Formula & Symmetry & System & Theory & Remark & (0/1-) level relative to the valence band maximum [eV] \\
\hline
CdGa4Sb4S & I-4 & antisite sulfur on the gallium sublattice & ML-r²SCAN with HSE06 band edges & further charges may be stable & 0.25 \\
nowackiite (Cu6Zn3As4S12) & - & substitutional nitrogen impurity at the sulfur site & ML-r²SCAN with HSE06 band edges & further charges may be stable & 0.05 \\